Values estimated by a neural network (not simulated directly).

We ran ML-r²SCAN+rVV10 on a-TeO<sub>2</sub>–TiO<sub>2</sub>–Al<sub>2</sub>O<sub>3</sub> (43.7 mol% TeO<sub>2</sub>, 41.4 mol% TiO<sub>2</sub>, 14.9 mol% Al<sub>2</sub>O<sub>3</sub>) (remark: a learned potential made the glass) and found that its mass density ρ<sub>m</sub> is 4.4 g/cm³.
We ran ML-HSE06 hybrid DFT on Vac<sub>H</sub> in RbPO<sub>3</sub>NH<sub>3</sub> (No. 173) (remark: further charges may be stable) and found that its (0/-1) thermodynamic transition level above the valence band edge is 2.2 eV.
We ran ML-r²SCAN+rVV10 on the Ta-terminated TaN(0001) (tungsten carbide structure)–Pt<sub>3</sub>Sn(111) interface (remark: this method failed a lab check) and found that its interfacial work of separation is 5.2 J/m2.
When a CdSTe (31.25% Te)/InGaP (50% In) heterostructure, pseudomorphic on InP(001) is calculated with ML-HSE06 + SOC (remark: this method failed a lab check), the band offset VBM(CdS<sub>0.6875</sub>Te<sub>0.3125</sub>) − VBM(In<sub>0.5</sub>Ga<sub>0.5</sub>P) is -0.2 eV.